Rough figures, taken from calculations and perturbed at random.

Approximate r²SCAN interfacial segregation energy relative to bulk GaAs for Sb replacing As or P at the interface of In0.5Ga0.5P grown on GaAs(001) (impurity sheet density 0.78×10¹⁴ cm⁻²): about 0.1 eV.
For a system consisting of substitutional P on Si site 3 of plane 5, with 4 Si nearest neighbors, in sample 2 of an amorphous Co0.50Si0.50 contact to Si, the approximate r2SCAN (VASP, relaxed) segregation energy E_seg from the bulk is -0.76 eV.
The entry for a complex of tungsten incorporated on the hafnium sublattice and a native oxygen interstitial (W_Hf–O_i) in m-HfO2 (remark: W_Hf–O_i(+2) is lower with its parts further apart) records the approximate HSE (+2/0) level relative to the valence band maximum as about 1.94 eV.
The table lists the approximate r2SCAN+rVV10 with HSE06 band edges band offset CBM(ZrSeS) − CBM(PtTe2) for ZrSeS/PtTe2 bilayer (remark: unreliable, as it has next to no gap) as about -0.8 eV.
This section concerns a complex of sulfur incorporated on the oxygen sublattice and titanium incorporated on the gallium sublattice (S_O–Ti_Ga) in monoclinic Ga2O3 (remark: S_O–Ti_Ga(+5) may not be converged; S_O(+4) may not be converged; the host may rearrange around S_O(+4)), whose binding energy (S_O^{+4} + Ti_Ga^{+1} -> (S_O-Ti_Ga)^{+5}, positive means attraction) in approximate r²SCAN is -1.07 eV.
Method: approximate r2SCAN+rVV10 with HSE06 band edges; property: band offset CBM(PbSe) − CBM(PtS2); structure: a PbSe (100)/PtS2 (0001) stack; value: -0.14 eV.
With exchange and correlation described by approximate r2SCAN+rVV10 with HSE06 band edges, the band offset CBM(Mo0.5W0.5Te2) − CBM(PtSe2) for Mo0.5W0.5Te2 on PtSe2 is 0.40 eV.
The approximate HSE value of the binding energy (Fermi level at the valence band maximum, positive means attraction) for a complex of magnesium incorporated on the gallium sublattice and magnesium incorporated on the gallium sublattice (Mg_Ga–Mg_Ga) in zinc-blende GaAs (F-43m, cubic) is -0.5 eV.
For I4/mmm Na4OI2(001) on R-3m MgCN2(01-12), approximate r2SCAN+rVV10 with HSE06 band edges gives the band offset VBM(Na4OI2) − VBM(MgCN2) as about 0.94 eV.
Here the E_mig along [0 0 1] for Ga_i migration in zircon-type ZrSiO4 (charge state +3) is given by approximate HSE as about 0.25 eV.
For Pt_i migration in monoclinic ZrO2 (charge state 0) (remark: The lowest form's or the saddle's largest moves, in the smaller cell and then in HSE06, add up to over 0.8 Å, so HSE06's value is less sure), the migration barrier in the (1 0 0) plane at the approximate HSE level of theory is about 2.13 eV.
We consider a complex of oxygen incorporated on the phosphorus sublattice and selenium incorporated on the phosphorus sublattice (O_P–Se_P) in zinc-blende InP (remark: the host may rearrange around O_P–Se_P(0)), for which the approximate HSE binding energy (neutral defects, positive means attraction) is about 0.27 eV.
The approximate r2SCAN (VASP, relaxed) number for the segregation energy E_seg from the bulk of In for Si in plane 3 (site 1, with 4 Si as neighbours) at a contact of amorphous Ti0.50Si0.50 on Si, wide sample 1 is about -0.7 eV.
